A fitted model's guesses for known or invented materials

ML-HSE06 with spin–orbit coupling predicts that Ge0.75Si0.25/AlAs on a (110) GaAs substrate (remark: this method failed a lab check) has a CBM of the second layer relative to the first layer of 0.0 eV.
ML-HSE06 with spin–orbit coupling gives In0.125Al0.125Ga0.75N/Al0.9375In0.0625N on a (0001) AlN substrate (remark: this method failed a lab check) a VBM of the first layer relative to the second layer of 0.8 eV.
ML-r²SCAN gives Al2 S3 Se1 Zn1 (P1) an electron effective mass of 0.3 m_e.
ML-r²SCAN+rVV10 with HSE06 band edges gives Sm incorporated on the K sublattice in Cs3 Cu2 K1 P2 (Pm) (remark: further charges may be stable; 4f levels left out) a (-/0) thermodynamic transition level above the valence band edge of 1.7 eV.
an ML model of the study of a defect (r²SCAN, against HSE06's band edges) gives vanadium incorporated on the Ti sublattice in O8 Sn1 Ti3 (Immm) (remark: further charges may be stable) a defect formation energy E_f (EF at midgap, most favorable chemical potentials) of -0.1 eV.
ML-r²SCAN+rVV10 with HSE06 band edges gives tetragonal Hf2Si(211) deposited on cubic BaTe(100) (remark: this method failed a lab check) an n-SBH of 0.2 eV.
ML-r²SCAN predicts that Al2 Rh1(010) (Fddd) has a work function Φ of 4.6 eV.
ML-HSE gives BiMg3Cr8F48 (P1) a predicted energy gap of 2.2 eV.
ML-r²SCAN predicts that Ag5 Sb1 Se4 (P2_1/m) has a low-frequency dielectric constant of 29.
ML-r²SCAN predicts that I1 O4 Te1 U4(10-12) (P6_3/mmc) has a work function Φ of 3.0 eV.
ML-r²SCAN predicts that the (010) surface of GaIn2BO6 (Pnma) has an E_vac − E_VBM of 6.9 eV.
ML-HSE06 with spin–orbit coupling gives Ga0.75In0.25Sb/In0.6875Al0.25Ga0.0625As0.9375P0.0625 on a (110) GaAs substrate (remark: this method failed a lab check) a VBM of the first layer relative to the second layer of 1.2 eV.
ML-RPBE predicts that the (201) surface of La2Pt2In (Cmmm) has a CO adsorption energy (RPBE) of -0.9 eV.
ML-r²SCAN+U and HSE06 gives NiTaAsO6 (C2) a low-frequency dielectric constant of 18.
ML-r²SCAN predicts that Al2 Ca1 O6 Si1 (Cc) has an incompressibility of 154 GPa.
ML-r²SCAN gives B2 Be3 N1(100) (Pnma) a surface energy γ of 1.5 J/m^2.
ML-r²SCAN gives K2 Mo5 O16 (C2/c) an electron effective mass of 6 m_e.
ML-r²SCAN gives a neutral S vacancy in Na3C6S (P21/m) (S-rich) a formation enthalpy of 2.9 eV.
ML-HSE gives Ba8 F15 Na9 O5 (P2_1/c) a predicted energy gap of 4.2 eV.
ML-r²SCAN with hybrid band edges gives AlBO3/monolayer MoS2 (remark: a learned potential made the glass; this method failed a lab check) a CBM of the insulator relative to the semiconductor of 2.8 eV.
ML-BEEF-vdW, on RPBE's structures gives the (310) surface of Ca2La3Ni12As10Pt8 (P42/mnm) a BEEF-vdW sulfur adsorption energy E_ads of -1.7 eV.
ML-r²SCAN+rVV10 predicts that amorphous Te38Se59S3 (remark: a learned potential made the glass) has a density of 4.9 g/cm³.
ML-r²SCAN predicts that Au1 O6 Sb2 (P2_1/c) has a Drude plasma energy ħΩ_p of 1.1 eV.
ML-r²SCAN+rVV10 predicts that a neutral O vacancy in Ba4 Cs1 O9 Pb1 Ti1 (Cm) (O-rich growth conditions) has a formation enthalpy of 0.1 eV.